Crystal, Space group, Case, Functional, Remark, Result
4H-SiC channel with an Al0.8B0.2O0.33N0.78 dielectric, -, -, ML-r2SCAN with hybrid band edges, a learned potential made the glass; this method failed a lab check, electron barrier 0.71 eV
Ca3YAl2Ta2O12, P-4m2, "neutral O monovacancy (V(O)), O-rich", ML-DFT (r2SCAN), -, formation energy 6.32 eV
Cr3Ca/HfO2, -, -, ML-DFT (r2SCAN), a learned potential made the glass; this method failed a lab check, effective work function 3.28 eV
TiO2(112) [I4_1/amd] with an orthorhombic Au2O3(110) overlayer, -, -, ML-r2SCAN+rVV10 with HSE06 band edges, -, valence offset (film less substrate) 0.78 eV
cesium titanium telluride CsTi5Te8, C2/m, (20-1) facet, an ML model of the study of adsorption in HSE06 (starting from r2SCAN's structures), -, adsorption energy of H by HSE06 0.29 eV
bixbyite-type Sc2O3(110) with a Mo(110) overlayer, -, -, ML-r2SCAN+rVV10 with HSE06 band edges, -, electron barrier 1.67 eV
nickel molybdenum nitride Ni12MoN6, P-31m, -, ML-DFT (r2SCAN), -, shear modulus 71 GPa
As(0001) contact to ML BiOBr, -, -, ML-r2SCAN+rVV10, -, unrelaxed work of separation 0.24 J/m²
two-layer Ta2MoS6 slab, -, -, ML-r2SCAN+rVV10, this method failed a lab check, work of separation 0.368 J/m²
"Ga0.375Al0.625As–AlSb0.5625As0.4375 heterointerface, coherently strained to (001)-oriented GaP", -, -, ML-HSE06 + SOC, this method failed a lab check, hole barrier from the first layer into the second -0.69 eV
Cr3Ni12In intermetallic, P-31m, (0001) facet, ML-DFT (r2SCAN), -, surface energy 1.81 J/m²
tantalum vanadium oxide TaV2O6, P1, -, ML-r2SCAN+U and HSE06, -, static dielectric constant 19.3
strontium scandium zirconium nitride SrScZrN3, P2_1/m, -, ML-DFT (r2SCAN), -, hole mass 0.74 m_e
film of cubic InTe(111) on orthorhombic BeSiN2(100), -, -, ML-r2SCAN+rVV10 with HSE06 band edges, this method failed a lab check, electron barrier 3.72 eV
Ra3HfZn6As2O16, C2/m, temperature: 300, ML-DFT (r2SCAN), -, mean lattice thermal conductivity with one isotope of each element at 300 K by the Boltzmann equation in r2SCAN 2.08 W/(m K)
film of tetragonal MoO2(001) on hexagonal CrSi2(10-10), -, -, ML-r2SCAN+rVV10 with HSE06 band edges, this method failed a lab check, electron barrier 1.23 eV